# Machine-learning estimates for possibly hypothetical materials (not simulated directly)

[ML-r²SCAN+rVV10] K3Br2Cl [P3m1]: m_e* along c = 0.44 m_e
[ML-r2SCAN] Ba4PdS2O4 [P-1]: m_e* along c = 2.9 m_e
[ML-r2SCAN] Sc2HfMoO8 [Cmmm]: m_e* along c = 1.00 m_e
[ML-r²SCAN+U] AmBO3 [P63/mmc]: m_e* along c = 7.9 m_e